| formula | space group | system | functional | remark | result |
|---|---|---|---|---|---|
| Ti5HgGa8 | R-3m | - | ML-DFT (r2SCAN) | - | ρ(300 K) 60 uOhm cm |
| NiAl(110) on ZrSiO4(101) (zircon structure) | - | - | ML-r2SCAN+rVV10 | this method failed a lab check | ideal work of separation (W_sep) 1.3 J m⁻² |
| rhombohedral Ba4Ru3NbO12(10-17) | R-3m | - | ML-DFT (r2SCAN) | - | work function Φ 3.6 eV |
| amorphous silicon lanthanum yttrium oxynitride (La/(Si+La+Y) = 0.43, Y/(Si+La+Y) = 0.08, N/(N+O) = 0.2) | - | - | ML-DFT (r2SCAN) | a learned potential made the glass | ΔE_form -3.0 eV/atom |
| monolayer ZrNCl on VSe2 | - | - | ML-r2SCAN+rVV10 with HSE06 band edges | this method failed a lab check | barrier height Φ_Bn 0.6 eV |
| Pbcn Rh2O3(100) on Cmc21 Ca3Ti2O7(110), fit 2 | - | - | ML-r2SCAN+rVV10 with HSE06 band edges | - | VBO (Rh2O3 relative to Ca3Ti2O7) 1.6 eV |
| monoclinic Tl3BS3 | P21/m | B_{Tl}, under the most favorable growth conditions for the defect | ML-r2SCAN+rVV10 with HSE06 band edges | further charges may be stable | ΔH_f (E_F = E_VBM + E_g/2) 2.5 eV |
| GaSb/Hg0.125Zn0.125Mg0.75Te on InSb(001) | - | - | ML-HSE06 + spin-orbit coupling | this method failed a lab check | CBO (Hg0.125Zn0.125Mg0.75Te relative to GaSb) 0.9 eV |
| orthorhombic Bi3BrN2O9(010) | Ama2 | - | ML-DFT (r2SCAN) | - | surface formation energy 0.3 J m⁻² |
| cubic YZrRh | Im-3 | - | ML-DFT (r2SCAN) | - | bulk modulus B_0 96 GPa |
| cubic InGa3P4 | P-43m | - | ML-r2SCAN and r2SCAN+rVV10 | - | electronic part of the relative permittivity (ε_el) 9 |
| triclinic Mg2S(CN2)2 | P1 | sulfur vacancy hopping, ion charge: -2, path: the easiest | ML-HSE06 on a learned potential's paths | - | migration energy ΔE_m 1.4 eV |
| NiZr(CO3)2 | R-3 | neutral O vacancy, O-rich | ML-r2SCAN+U | - | defect formation enthalpy ΔH_f 5.3 eV |
| Ca3SiIn3 | P4/nmm | (110) surface | ML-RPBE | - | ΔE_N (RPBE) -0.4 eV |
| Pd3Sn on CdS(0001) | - | - | ML-r2SCAN with HSE06 band edges | this method failed a lab check | barrier height Φ_Bn 0.4 eV |
| cubic Ti6Ni8Zn15 | Fm-3m | - | ML-DFT (r2SCAN) | - | G 61 GPa |